# Machine-learning estimates for possibly hypothetical materials (not calculations)

Q: What does ML-DFT-r2SCAN give for monoclinic AgAlF5 (C2/c)?
A: The predicted band gap volume deformation potential is -0.39 eV.

Task: estimate the ML-r2SCAN+rVV10 result for ZnIBr (Cmc21).
Answer: predicted band gap volume deformation potential 0.90 eV

Q: What does ML-DFT-r2SCAN give for CaZrWO6 (P-31c)?
A: The predicted band gap volume deformation potential is -0.79 eV.

Task: estimate the ML-DFT-r2SCAN result for orthorhombic Au2O16S4Sr (Fdd2).
Answer: predicted band gap volume deformation potential -0.95 eV

Q: What does ML-DFT-r2SCAN give for orthorhombic BNa2O3Rb (Pmmn)?
A: The predicted band gap volume deformation potential is -5.66 eV.

Q: What does ML-r2SCAN+U give for tetragonal Li3NbO4 (I-42m)?
A: The predicted band gap volume deformation potential is 0.00 eV.

Task: estimate the ML-DFT-r2SCAN result for triclinic Ca3O10RaSn3 (P1).
Answer: predicted band gap volume deformation potential -8.95 eV

Q: What does ML-DFT-r2SCAN give for KLi21H18 (C2)?
A: The predicted band gap volume deformation potential is 0.81 eV.

Task: estimate the ML-r2SCAN+rVV10 result for triclinic C7H11MnN5S7 (P-1).
Answer: predicted band gap volume deformation potential 0.59 eV

Q: What does ML-DFT-r2SCAN give for Y3SiB2MoO11 (R3)?
A: The predicted band gap volume deformation potential is 0.29 eV.

Task: estimate the ML-DFT-r2SCAN result for orthorhombic BrIn5O5 (Pmn21).
Answer: predicted band gap volume deformation potential 1.48 eV

Q: What does ML-DFT-r2SCAN give for triclinic Cl2DyO3RbSe (P-1) (remark: 4f levels left out)?
A: The predicted band gap volume deformation potential is 1.58 eV.

Task: estimate the ML-r2SCAN+rVV10 result for monoclinic AgLi6S3ScSe8Zn (Cm).
Answer: predicted band gap volume deformation potential 1.15 eV

Task: estimate the ML-r2SCAN+U result for trigonal Cr2GdO12PaRa2S (P3m1).
Answer: predicted band gap volume deformation potential -0.56 eV

Task: estimate the ML-r2SCAN+rVV10 result for triclinic C8H5WO2 (P-1).
Answer: predicted band gap volume deformation potential 0.60 eV

Q: What does ML-DFT-r2SCAN give for cubic Ge9La17N33Rh4 (F-43m)?
A: The predicted band gap volume deformation potential is -0.57 eV.

Task: estimate the ML-DFT-r2SCAN result for monoclinic Al2O5Sr2 (P21).
Answer: predicted band gap volume deformation potential -4.15 eV

Q: What does ML-r2SCAN+rVV10 give for monoclinic Hg3MgSr12Te16 (P21/m)?
A: The predicted band gap volume deformation potential is 1.11 eV.

Q: What does ML-r2SCAN+rVV10 give for triclinic C2F6NaO6S2 (P-1)?
A: The predicted band gap volume deformation potential is -0.16 eV.

Q: What does ML-DFT-r2SCAN give for monoclinic AgBSTe (Cc)?
A: The predicted band gap volume deformation potential is 1.61 eV.

Q: What does ML-r2SCAN+rVV10 give for C7H4LaBrO2V2 (P21/c)?
A: The predicted band gap volume deformation potential is 0.15 eV.

Task: estimate the ML-r2SCAN+U result for monoclinic CrMg2Nb2O8 (C2/c).
Answer: predicted band gap volume deformation potential 6.27 eV

Q: What does ML-r2SCAN+U give for mullite-type Mn2NdO5 (remark: 4f levels left out)?
A: The predicted band gap volume deformation potential is -1.11 eV.

Q: What does ML-DFT-r2SCAN give for tetragonal CaO2Pd2 (I41/amd)?
A: The predicted band gap volume deformation potential is -0.30 eV.